| Formula | Theory | Remark | Work of adhesion (at most twice the metal's surface energy) [J/m²] |
|---|---|---|---|
| cadmium(0001)/aluminum nitride (112̄0) stack | ML-r2SCAN+rVV10 | this method failed a lab check | 0.9 |
| tungsten(110)/diniobium carbide (011̄1) stack | ML-r2SCAN+rVV10 | this method failed a lab check | 4.8 |
| gold(001)/quartz-type germanium dioxide (0001) stack | ML-r2SCAN+rVV10 | this method failed a lab check | 0.39 |
| platinum(111)/tantalum hemicarbide (011̄2) stack | ML-r2SCAN+rVV10 | this method failed a lab check | 4.2 |
| silver(111)/yttrium tantalate (1̄11) stack | ML-r2SCAN+rVV10 | this method failed a lab check | 0.6 |
| lithium(110)/Si-terminated pentamolybdenum trisilicide (110) stack | ML-r2SCAN+rVV10 | this method failed a lab check | 1.1 |
| TiAl(101) on B-ended ZrB2(0001) (aluminium diboride structure) | ML-r2SCAN+rVV10 | this method failed a lab check | 4.0 |
| Cr(110) on GeO2(0001) (quartz structure) | ML-r2SCAN+rVV10 | this method failed a lab check | 1.0 |
| hafnium(0001)/SrO-terminated strontium titanate (001) stack | ML-r2SCAN+rVV10 | this method failed a lab check | 1.5 |
| cadmium(0001)/aluminum fluoride (112̄0) stack | ML-r2SCAN+rVV10 | this method failed a lab check | 0.23 |
| osmium(0001)/Al-terminated Ti₂AlC(0001) stack | ML-r2SCAN+rVV10 | this method failed a lab check | 4.4 |
| tin(100)/osmium diboride (110) stack | ML-r2SCAN+rVV10 | this method failed a lab check | 1.2 |
| antimony(0001)/calcium titanate (001) stack | ML-r2SCAN+rVV10 | this method failed a lab check | 0.33 |
| Al(111) on VC(110) (rock salt structure) | ML-r2SCAN+rVV10 | this method failed a lab check | 2.0 |
| cerium(001)/lithium niobate (112̄0) stack | ML-r2SCAN+rVV10 | this method failed a lab check | 2.3 |
| copper(111)/β-silicon nitride-type silicon nitride (0001) stack | ML-r2SCAN+rVV10 | this method failed a lab check | 1.7 |